iridium monosilicide deposited on a-Al2O3 was studied in ML-r2SCAN (remark: a learned potential made the glass; this method failed a lab check), where its EWF equals 4.36 eV.

Within ML-r2SCAN+rVV10, the α-In2Se3 monolayer (octahedral indium down)/rhenium(0001) interface is found to have an unrelaxed work of separation W_sep of 2.92 J m-2.

Within ML-HSE06, RbY2PaS6 (R3, no. 146) is found to have a predicted E_g of 3.22 eV.

Within ML-r2SCAN+rVV10 with HSE06 band edges, an anti-ThCr2Si2-type Gd2BiO2(001)/cubic lanthanum oxide (110) stack (remark: this method failed a lab check; 4f levels left out) is found to have an n-type Schottky barrier of 0.93 eV.